Calculated results with some random noise added

Calculations on the Vac_Ga-Zn_Ga associate in monoclinic Ga2O3 with approximate HSE06 hybrid DFT (remark: Zn_Ga–v_Ga(+1) can rearrange into a lower defect; the host may rearrange around Zn_Ga–v_Ga(+1); Zn_Ga–v_Ga can rearrange into a lower defect; v_Ga(+1) can rearrange into a lower defect; the host may rearrange around v_Ga(+1); v_Ga can rearrange into a lower defect) yield an E_b for Zn_Ga^0 + Vac_Ga^+1 → (Zn_Ga–Vac_Ga)^+1 (positive if bound) of 0.57 eV.
With approximate HSE06 hybrid DFT, we obtain for the O_N-Mn_Ga associate in wurtzite GaN (space group P63mc) an E_b for Mn_Ga^+1 + O_N^+1 → (Mn_Ga–O_N)^+2 (positive if bound) of 0.19 eV.
With approximate HSE06 hybrid DFT, we obtain for interstitial H next to interstitial O in 4H-SiC (space group P63mc) an E_b for H_i^+1 + O_i^0 → (H_i–O_i)^+1 (positive if bound) of 2.19 eV.
With approximate HSE06 hybrid DFT, we obtain for the Sc_Zr-Hf_Zr associate in baddeleyite (ZrO2) an E_b for Hf_Zr^0 + Sc_Zr^-1 → (Hf_Zr–Sc_Zr)^-1 (positive if bound) of 0.31 eV.
With approximate HSE06 hybrid DFT, we obtain for the Vac_In-N_O associate in InGaZnO4 (space group P2/m) (ordered arrangement of the alloy atoms) an E_b for N_O^0 + Vac_In^-3 → (N_O–Vac_In)^-3 (positive if bound) of -0.48 eV.
With approximate HSE06 hybrid DFT, we obtain for the H_i-Cl_O associate in alpha-Al2O3 (space group R-3c) (remark: a lower state of Cl_O–H_i(+3) may be missing) an E_b for Cl_O^+1 + H_i^+1 + h⁺ → (Cl_O–H_i)^+3 (positive if bound) of 0.4 eV.
With approximate HSE06 hybrid DFT, we obtain for Al on Si's site next to S on O's site in alpha-quartz SiO2 (space group P3221) an E_b for Al_Si^-1 + S_O^+1 → (Al_Si–S_O)^0 (positive if bound) of 2.15 eV.
Calculations on the O_C-B_C associate in cubic diamond (C) with approximate HSE06 hybrid DFT yield an E_b for B_C^-1 + O_C^0 → (B_C–O_C)^-1 (positive if bound) of 1.35 eV.
Calculations on the Sr_Hf-Al_Hf associate in monoclinic HfO2 with approximate HSE06 hybrid DFT (remark: the host may rearrange around Al_Hf–Sr_Hf(-1); the host may rearrange around Sr_Hf(0)) yield an E_b for Al_Hf^-1 + Sr_Hf^0 → (Al_Hf–Sr_Hf)^-1 (positive if bound) of 1.81 eV.
Calculations on the Y_Hf-La_Hf associate in HfSiO4 (space group I41/amd) with approximate HSE06 hybrid DFT yield an E_b for La_Hf^-1 + Y_Hf^-1 → (La_Hf–Y_Hf)^-2 (positive if bound) of -0.35 eV.
Calculations on the N_O-Al_Mg associate in rock-salt MgO with approximate HSE06 hybrid DFT yield an E_b for Al_Mg^+1 + N_O^+1 → (Al_Mg–N_O)^+2 (positive if bound) of -0.17 eV.